Machine-learning estimates, not calculations

| Formula | Space group | Case | Theory | Remark | Result |
|---|---|---|---|---|---|
| beta-Ga2O3 | C2/m | P on O's site next to interstitial H | surrogate HSE06 | - | binding energy E_b for P_{O}⁺ + H_{i}⁺ → (P_{O}–H_{i})²⁺ (positive if bound) -0.1 eV |
| diamond cubic Si | Fd-3m | palladium substitutional next to an antimony substitutional | ML-HSE06 | shallow levels aren't counted | (0/−) CTL above the VBM 1.01 eV |
| polar orthorhombic HfO2 | - | diffusion of interstitial carbon, q = 0 | surrogate r2SCAN | - | migration barrier 1.6 eV |
| α-quartz GeO2 | P3121 | aluminum substitutional on germanium next to a tungsten substitutional on germanium | surrogate HSE06 | - | binding energy E_b for Al_{Ge}⁻ + W_{Ge}⁰ → (Al_{Ge}–W_{Ge})⁻ (positive if bound) 0.13 eV |
| m-ZrO2 | - | chlorine substitutional on oxygen next to a tungsten substitutional on zirconium | ML-estimated HSE06 | - | binding energy E_b for neutral defects (positive if bound) 0.87 eV |
| alpha-GaN | - | strontium substitutional on gallium next to a carbon interstitial defect | ML-estimated HSE06 | - | binding energy E_b for Sr_{Ga}⁻ + C_{i}²⁺ → (Sr_{Ga}–C_{i})⁺ (positive if bound) 1.59 eV |
| ordered ferroelectric Hf0.5Zr0.5O2 | - | diffusion of interstitial calcium, q = +2 | ML-predicted HSE06 | - | migration barrier 2.1 eV |
| SiC | P63mc | N migration by the vacancy mechanism, 4H, on C's site, paired with a vacancy of C, charge 0 | surrogate HSE06 | - | migration barrier 3.69 eV |
| C | Fd-3m | As on C's site next to interstitial Li | surrogate HSE06 | shallow levels aren't counted | (+/0) CTL above the VBM 2.81 eV |
| wurtzite AlN | - | carbon substitutional on nitrogen next to a lutetium substitutional on aluminum | surrogate HSE06 | shallow levels aren't counted | (0/−) CTL above the VBM 2.3 eV |
| zinc-blende GaAs | F-43m | C on Ga's site next to interstitial Cl | ML-predicted HSE06 | - | binding energy E_b for neutral defects (positive if bound) 1.74 eV |
| α-Al2O3 | R-3c | sodium substitutional on aluminum next to an iron interstitial defect | surrogate HSE06 | - | binding energy E_b for Fermi level at the conduction band minimum (positive if bound) 0.38 eV |